# Predictions of a model fitted to DFT for materials that may not exist (not simulated directly)

[ML-HSE06 hybrid DFT] HgCd2Te2Se (space group Cmc21), Cu on Cd's site (remark: further charges may be stable): transition level below conduction band (0/-1) = 0.72 eV
[ML-r2SCAN meta-GGA] As3Ge (space group Cmcm): rms Fermi velocity = 9.3 ×10⁵ m/s
[ML-r2SCAN meta-GGA] monoclinic Hg₄SiS₆ (space group #9): longitudinal sound speed = 3.17 km/s
[ML-r2SCAN meta-GGA] tetragonal Y₂Au₆Al (space group #136): interband ε2 (3 eV) = 8.1
[ML-r2SCAN+rVV10 shifted to the HSE06 gap] monoclinic HfThBe₂Pd₂S₈ (space group #4): birefringence at 589 nm = 0.50
[ML-r2SCAN shifted to the HSE06 gap + spin-orbit coupling] tetragonal Cs₄Bi₂ClF₉ (space group #102): birefringence at long wavelengths = 0.0256
[ML-r2SCAN meta-GGA] tetragonal La₅Tl₃ (space group #130): elastic constant (C12) = 32 GPa
[ML-HSE06 hybrid DFT] tetragonal AgAlTe₂ (silver aluminum ditelluride) (space group #115): estimated least direct gap with spin-orbit coupling = 1.35 eV
[ML-r2SCAN+U] triclinic CuCo₃V₄O₁₂ (space group #1): mean phonon frequency = 361 cm-1
[ML-r2SCAN meta-GGA] Ta2Ti16CrMoW2 (space group P3m1): bulk over shear modulus = 2.85
[ML-r2SCAN meta-GGA] tetragonal AlCrSbO₆ (space group #102): density = 5.53 g/cm³
[ML-r2SCAN meta-GGA] V5SnB2 (space group Immm): interband ε2 (3 eV) = 18.2
[ML-r2SCAN meta-GGA] rhombohedral Ba₉Mg₆Cu₆SiP₁₃ (space group #146): longitudinal sound speed = 4.83 km/s
[ML-r2SCAN meta-GGA] tetragonal KGd₂TlRe₂O₁₀ (space group #82): estimated least direct gap slope with log volume = 0.59 eV
[ML-r2SCAN+U] trigonal Ag₂FeBiO₄ (space group #164): vibrational free energy (100 K) = 43.8 meV/atom
[ML-r2SCAN+rVV10] rhombohedral Ta₂BSe₂ (space group #166): states at the Fermi level = 0.277 per eV per atom
[ML-r2SCAN meta-GGA] cubic Mn₆Ca₁₆P₇ (space group #225): Debye temperature = 363 K
[ML-r2SCAN+U] trirutile-type manganese(II) antimonate: widest phonon gap = 61 cm-1
[ML-r2SCAN meta-GGA] tetragonal MgAgP (space group #129): hydrostatic bulk modulus = 76 GPa
[ML-r2SCAN+U] monoclinic Cs₃Fe₅O₉ (space group #5): distance to the next conduction band of its spin = 0.02 eV
[ML-r2SCAN meta-GGA] rhombohedral Ba₆Fe₃Os₂Se₃O₂₃ (space group #146): estimated least direct gap = 0.48 eV
[ML-r2SCAN+rVV10 with HSE06 band edges] film of matlockite-type PbBrF(001) on orthorhombic Ag₅SbS₄(110), fit 2: conduction offset (film less substrate) = 0.28 eV
[ML-r2SCAN+U] MgFe3Cu3PdF16 (space group P21): net magnetic moment = 0.132 μB per atom
[ML-r2SCAN+rVV10] NaAg2SbSe4 (space group I-4): hole mass (along c) = 0.66 m_e